Surrogate-model predictions

{"formula": "TaC(100) (Fm-3m) on a BaNiF6(10-10) (R-3m) substrate", "xc": "ML-r2SCAN+rVV10", "remark": "this method failed a lab check: work of separation", "work of separation [J/m²]": 2.24}
{"formula": "Pnma TiSi(001) on Pna21 ZnSiN2(100)", "xc": "ML-r2SCAN+rVV10", "remark": "this method failed a lab check: work of separation", "work of separation [J/m²]": 2.12}
{"formula": "LiGa(111) (Fd-3m) on a TiTc(100) (Pm-3m) substrate", "xc": "ML-r2SCAN+rVV10", "work of separation [J/m²]": 2.52}
{"formula": "Fm-3m ScSe(100) on Cmcm ZrSi2(001)", "xc": "ML-r2SCAN+rVV10", "work of separation [J/m²]": 1.74}